# Approximate values from a learned model for known or invented materials (not first-principles results)

At the ML-r²SCAN+rVV10 with HSE06 band edges level, Ba₃V₂O₈ (0001) [R3̄m] with a Co₂MnAl (100) [Fm3̄m] overlayer (remark: this method failed a lab check) shows a φBn of 0.80 eV.
At the ML-r²SCAN+rVV10 with HSE06 band edges level, YbOF (0001) [R3̄m] with a Ta (110) [Im3̄m] overlayer (remark: this method failed a lab check) shows a φBn of 1.19 eV.
At the ML-r²SCAN+rVV10 with HSE06 band edges level, ZrS₃ (001) [P2₁/m] with a Ti (101̄0) [P6₃/mmc] overlayer (remark: this method failed a lab check) shows a φBn of -0.04 eV.
At the ML-r²SCAN+rVV10 with HSE06 band edges level, Ca₃WO₆ (010) [P2₁/c] with a HfB₁₂ (110) [Fm3̄m] overlayer (remark: this method failed a lab check) shows a φBn of 0.60 eV.